Predictions of a model fitted to DFT for known or invented materials (not calculations)

ML-DFT-r2SCAN gives Pr₃Hf₃Sn₂Ge₂Ru₂ in P3m1 a R at λ = 550 nm of 47 %.
ML-DFT-r2SCAN predicts that ZnFeGaSn in F4̄3m has a R at λ = 550 nm of 59 %.
ML-DFT-r2SCAN predicts that MgZrSc₂N in P4/mmm has a R at λ = 550 nm of 47 %.
ML-DFT-r2SCAN gives CaRuIr₂Ga₄ in R3̄m a R at λ = 550 nm of 52 %.
ML-DFT-r2SCAN predicts that MgZr3O in Pm-3m has a R at λ = 550 nm of 54 %.
ML-DFT-r2SCAN predicts that Pt₃Mo₂Sb in Cmcm has a R at λ = 550 nm of 59 %.
ML-r²SCAN+rVV10 gives Sc₄AsSe₃ in Pmmm a R at λ = 550 nm of 14 %.
ML-DFT-r2SCAN predicts that Au₅Si in Cmmm has a R at λ = 550 nm of 65 %.
ML-DFT-r2SCAN gives Ac₅Y₄Si₇B₄C₂ in C2/m a R at λ = 550 nm of 43 %.
ML-DFT-r2SCAN predicts that Nb₄W₂AuHg in Pmma has a R at λ = 550 nm of 57 %.
ML-DFT-r2SCAN gives ScPdAgMg in F4̄3m a R at λ = 550 nm of 44 %.
ML-DFT-r2SCAN predicts that Fe2AsGe in P4/mmm has a R at λ = 550 nm of 55 %.
ML-DFT-r2SCAN predicts that Mg3Zn3In8 in Cmc21 has a R at λ = 550 nm of 86 %.
ML-DFT-r2SCAN gives Hf₄Ga₃SiMoRu₃ in P4mm a R at λ = 550 nm of 51 %.
ML-DFT-r2SCAN predicts that FeAuGe₂ in P4/mmm has a R at λ = 550 nm of 60 %.
ML-DFT-r2SCAN gives Hf₆Ru₇Ir₁₆ in Fm3̄m a R at λ = 550 nm of 62 %.
ML-DFT-r2SCAN predicts that AlZr₂TiCo₂ in Ibam has a R at λ = 550 nm of 54 %.
ML-DFT-r2SCAN gives Ca₂Mg₆Sc₂ZnFe₂Au in P4̄m2 a R at λ = 550 nm of 59 %.
ML-r²SCAN+rVV10 gives KCuLaTeS2 in Cmcm a R at λ = 550 nm of 15 %.
ML-r²SCAN+rVV10 gives ScTi4P5 in P63/mmc a R at λ = 550 nm of 46 %.
ML-DFT-r2SCAN gives La2RhPd in P-3m1 a R at λ = 550 nm of 49 %.
ML-DFT-r2SCAN predicts that Ag₃Au₂Te in Cmcm has a R at λ = 550 nm of 50 %.
ML-DFT-r2SCAN gives WNiCu₃ in C2/c a R at λ = 550 nm of 59 %.
ML-r²SCAN+rVV10 gives MgIn₄PbSe₈ in R3m a R at λ = 550 nm of 29 %.
ML-DFT-r2SCAN gives Dy₂BiO₂ in Ibam a R at λ = 550 nm of 36 %.
ML-DFT-r2SCAN predicts that Mg₂Rh₃Sb in Cmmm has a R at λ = 550 nm of 50 %.
ML-DFT-r2SCAN gives Sr2RhAl7 in P-4m2 a R at λ = 550 nm of 60 %.
ML-DFT-r2SCAN gives YCo₂SnB in P2₁ a R at λ = 550 nm of 46 %.
ML-DFT-r2SCAN predicts that TmRhGaSi2 in I4mm has a R at λ = 550 nm of 54 %.
ML-DFT-r2SCAN predicts that V3Nb4W in P4/mmm has a R at λ = 550 nm of 56 %.
ML-r²SCAN+rVV10 predicts that Ta30Mn4V2Mo21S14 in I4/mmm has a R at λ = 550 nm of 54 %.
ML-DFT-r2SCAN predicts that Sr8RhAu2 in C2/m has a R at λ = 550 nm of 58 %.